Estimates, from a fitted model

For each compound: ML-estimated energy gap [eV]; ML-estimated Debye temperature [K]; ML-estimated melting point [kelvin]
H8AsClN4 is 4.90, 302, 438
Zr2MnS2N2 is 1.92, 397, 2003
SrTe0.97As0.03 is 3.46, 208, 2078
KTa3(BiO3)4 is 3.27, 309, 1522
KAlTe2 is 2.66, 172, 1122
AgMn2InTe4 is 1.57, 157, 1103
Ni2Ir3O8 is 0.61, 352, 1494
Zn0.2Mn0.8SO4 is 5.74, 444, 1078
FeScSe3 is 0.65, 237, 1362
NaLiEuEr2S5 is 2.01, 283, 1671
InP0.86Sb0.14 is 1.01, 278, 1157
Ta0.15Sb0.85NO0.89 is 2.37, 267, 1058
RbBiTi2S6 is 1.18, 227, 1144
Rb3P is 0.87, 142, 873
Cd0.05Ga0.95Sb0.93Se0.07 is 0.73, 257, 943
Cs5GaTe4 is 2.40, 104, 987
KSr2Nb3O10 is 3.36, 436, 1756
TbSbI6Cl8 is 1.75, 117, 462
Ag0.9Cu0.1I (F-43m, cubic) is 2.70, 108, 725
Fe0.8Co0.2SbO4 is 2.32, 556, 1582
La2Te4MoO14 is 3.40, 282, 1174
Na2Al2Bi2S3Cl8 is 2.49, 196, 700
BaK2SnS4 is 3.30, 206, 1301
Na2C1.8P0.2O4 is 4.26, 381, 839